Estimates, from a fitted model

# ML-estimated incompressibility [GPa]; ML-estimated room-temperature thermal conductivity [W/(m K)]
Eu0.25Ru0.75 | 160 13.1
K4C | 9 3.55
Bi2C4O9 | 35 1.94
P63/m H3Ru | 110 20.9
Au2C4MnN4 | 21 2.54
Bi(PO2)3 | 30 2.18
P-62m KErGe | 37 1.62
NbZrInC | 160 23.9
Ti3Al1.1C1.7Si0.1 | 160 31.2
Sn1.05Ti0.95O4 | 200 12.0
Rb0.92Cs0.08F | 28 1.30
LiBe | 35 71
I2SeCl6 | 9 0.71
Co2Re2O7 | 220 6.2
SrLa4Hf4V2O20 | 130 1.59
BiCoO2.7S0.3 | 72 1.60